- CsRbAg$_{2}$HfSe$_{4}$ in P2: ML-r²SCAN+rVV10 electron effective mass 0.38 m_0
- La$_{5}$Sn$_{2}$Te$_{2}$Cl$_{12}$O$_{4}$ in C2/m: ML-r²SCAN electron effective mass 6.2 m_0
- RbCeS$_{2}$ in R-3m: ML-r²SCAN+rVV10 electron effective mass 2.47 m_0
- Ba$_{2}$Cr$_{4}$GeSe$_{10}$ in P-1: ML-r²SCAN+rVV10 electron effective mass 2.08 m_0
- RhLiF6 in R-3: ML-r²SCAN+U electron effective mass 26.6 m_0
- RbK₂NbO₄ in I4̄2m: ML-r²SCAN electron effective mass 0.57 m_0
- Cs4BaHg3Br12 in Im-3m: ML-r²SCAN electron effective mass 0.256 m_0
- BaMg$_{2}$O$_{3}$ in Pmmn: ML-r²SCAN electron effective mass 0.57 m_0
- Ti3O2F5 in Immm: ML-r²SCAN+U electron effective mass 1.94 m_0
- Li$_{2}$RuNbO$_{6}$ in R-3: ML-r²SCAN electron effective mass 0.86 m_0
- AcPaO$_{4}$ in P4/mmm: ML-r²SCAN+rVV10 electron effective mass 2.34 m_0
- Cs$_{3}$ZrVCo$_{6}$Se$_{9}$ in R-3: ML-r²SCAN+rVV10 electron effective mass 3.4 m_0
- Na$_{5}$Li$_{7}$CuSnP$_{5}$ in P-1: ML-r²SCAN+rVV10 electron effective mass 0.45 m_0
- LaInTi2Sb2O12 in P2/c: ML-r²SCAN electron effective mass 1.89 m_0
- NaYBeF6 in P21/m: ML-r²SCAN electron effective mass 0.67 m_0
- Eu$_{2}$TeClF in P-3m1: ML-r²SCAN+rVV10 electron effective mass 0.56 m_0
- HgNi2F6 in P42/mnm: ML-r²SCAN+U electron effective mass 0.53 m_0
- LaCrO4 in I41/amd: ML-r²SCAN+U electron effective mass 3.3 m_0
- CdSn$_{2}$GeI$_{8}$ in Fdd2: ML-r²SCAN+rVV10 electron effective mass 0.54 m_0
- C$_{5}$H$_{4}$CuN$_{3}$S in Pnma: ML-r²SCAN+rVV10 electron effective mass 4.2 m_0
- BaIn$_{4}$SbAsP$_{2}$ in P1: ML-r²SCAN+rVV10 electron effective mass 0.165 m_0
- SrYCrTe$_{4}$ in P42$_{1}$2: ML-r²SCAN+rVV10 electron effective mass 0.85 m_0
- Y$_{9}$HgTaW$_{5}$O$_{32}$ in P2: ML-r²SCAN electron effective mass 4.1 m_0
- Sn$_{12}$H$_{13}$Cl$_{3}$O in P2$_{1}$: ML-r²SCAN+rVV10 electron effective mass 0.69 m_0